Ca$_{4}$Fe$_{2}$SbPO$_{12}$ (P$\bar{1}$, triclinic), 300 K by ML-r2SCAN+U -> k$_{L}$ (no isotope scattering) 3.5 W m⁻¹ K⁻¹
Ce (001) on rhombohedral oxyfluoride-structured YOF (0001) by ML-r2SCAN+rVV10 with HSE06 band edges -> Φ$_{Bn}$ 1.58 eV
4H-SiC/a-Ga$_{0.8}$Al$_{0.2}$O$_{1.5}$ interface by ML-r2SCAN with hybrid band edges (remark: a learned potential made the glass; this method failed a lab check) -> electron tunneling barrier -0.76 eV
Pb-doped Rh at 650 K by ML-r²SCAN -> GB segregation free energy -0.87 eV
Au (gold), dilute Fe dopant by ML-r²SCAN -> dissolution energy from the elemental solute 0.48 eV
HfCrFe (Imma, orthorhombic) by ML-PBEsol+SOC -> electron-phonon resistivity at 300 K 44.6 μΩ·cm
MnZn$_{2}$Cd$_{2}$Sb$_{8}$P$_{4}$ (2$\bar{2}$1) (P$\bar{1}$, triclinic) by ML-r²SCAN -> ionization potential (IP) 4.76 eV
amorphous Ga$_{0.89}$Zn$_{0.11}$O$_{1.445}$ by ML-r2SCAN+rVV10 (remark: a learned potential made the glass) -> Young's modulus E 112 GPa
Pd$_{3}$Sn on top of 6H-SiC (0001) by ML-r2SCAN with HSE06 band edges (remark: this method failed a lab check) -> Φ$_{Bn}$ 1.27 eV
BaNi$_{2}$Al$_{5}$ (001) (Immm, orthorhombic) by ML-r²SCAN -> E$_{vac}$ − E$_{F}$ 2.52 eV
Rb$_{3}$NaO$_{2}$ (C2/m, monoclinic) by ML-r2SCAN+rVV10 -> m$_{e}$* 0.40 m0
NOF$_{3}$ (trifluoroamine oxide) (P6$_{3}$mc, hexagonal) by ML-r2SCAN+rVV10 -> shear modulus 4.14 GPa
amorphous Ga$_{0.53}$Ge$_{0.05}$Sb$_{0.42}$ by ML-r2SCAN with HSE06's shift (remark: a learned potential made the glass; this method failed a lab check) -> predicted optical gap E$_{opt}$ from Tauc extrapolation 0.46 eV
La5Zn (C2/m) by ML-r²SCAN -> bulk modulus 26.6 GPa
La9Y3Bi6As3Au (Ibam) by ML-r²SCAN -> bulk modulus 58 GPa
amorphous B$_{0.24}$C$_{0.76}$ (3.347 g/cm3) by ML-r2SCAN+rVV10 (remark: a learned potential made the glass) -> Young's modulus E 719 GPa
monolayer MoS$_{2}$/a-LaYO$_{3}$ interface by ML-r2SCAN with hybrid band edges (remark: a learned potential made the glass; this method failed a lab check) -> electron tunneling barrier 3.67 eV
K$_{2}$WSnO$_{6}$ (Fm$\bar{3}$m, cubic) by ML-r²SCAN -> valence-band hole effective mass 2.43 m0
rhombohedral KYS$_{2}$ (10$\bar{1}$1)/cubic Cu$_{2}$O (110) by ML-r2SCAN+rVV10 with HSE06 band edges -> E$_{v}$(KYS$_{2}$) - E$_{v}$(Cu$_{2}$O) -1.24 eV
Mg$_{8}$Be$_{7}$ZnTe$_{14}$Se$_{2}$ (P$\bar{4}$m2, tetragonal) by ML-r2SCAN and r2SCAN+rVV10 -> ε$_{s}$ 7.9
Cu(VO)2(SiO4)2 (P21/c) by ML-HSE -> predicted band-gap energy 3.65 eV
Na$_{5}$Tb$_{4}$Ti$_{4}$O$_{16}$F (I$\bar{4}$, tetragonal) by ML-r²SCAN -> m$_{e}$* 2.74 m0
GeO$_{2}$ (germanium oxide) (I4/m, tetragonal), (110) slab by ML-r²SCAN -> ionization potential (IP) 8.28 eV
Gd$_{2}$Mg$_{2}$O$_{5}$ (Pnma, orthorhombic) by ML-r2SCAN+rVV10 -> isotopically pure average lattice thermal conductivity at 300 K (r2SCAN, BTE) 4.9 W m⁻¹ K⁻¹